Estimated by a model fitted to DFT

h-BN (P63/mmc), C_B-Mg_B pair by ML-HSE06 (remark: shallow levels aren't counted) → E_C − ε(0/-1) 0.63 eV
β-Ga2O3, nearest-neighbour configuration of the Zn_Ga substitutional defect and an interstitial F atom by estimated HSE06 (remark: shallow levels aren't counted) → ε(0/-1) measured down from the conduction band edge 2.85 eV
m-ZrO2, Ag substituting for Zr immediately neighbouring one Re atom in place of a host Zr atom by ML-estimated HSE06 (remark: shallow levels aren't counted) → transition level below conduction band (-2/-3) 0.94 eV
monoclinic HfO2, Fe interstitial directly beside the Te_O substitutional defect by estimated HSE06 (remark: shallow levels aren't counted) → charge transition level (-1/-2) below the conduction band minimum 0.39 eV
diamond, Mg-on-C substitution and an interstitial Cu atom on neighbouring sites by ML-predicted HSE06 (remark: shallow levels aren't counted) → E_C − ε(0/-1) 2.96 eV